# Machine-learning estimates for known or invented materials (not simulated directly)

With an ML model of a dielectric-dependent hybrid + spin-orbit coupling, we obtain for silver niobate/strontium hafnate (substrate: KTaO₃(001)) (remark: this method failed a lab check) an E_v(first layer) - E_v(second layer) of 1.20 eV. Calculations on tungsten disilicide (110)/single-layer bismuth oxychloride with ML-r2SCAN+rVV10 yield an energy per unit area to separate the interface into unrelaxed slabs of 0.50 J/m^2. Calculations on TaAl₂ (space group I4/mcm, tetragonal) with ML-r2SCAN, from the Fermi surface yield a ⟨ω_p⟩ of 5.11 eV. With ML-BEEF-vdW, on RPBE's structures, we obtain for the (103) surface of Ti3In2Bi (space group P4/mmm) an O adsorption energy (BEEF-vdW) of -2.51 eV.